Estimates, from a fitted model

# ML-estimated elastic constant C33 [GPa]; ML-estimated Debye temperature [K]; ML-estimated modulus of elasticity [gigapascals]
CeMg2 | 66, 244, 47.8
CsYO2 | 166, 338, 123
Y3LuO6 | 232, 446, 180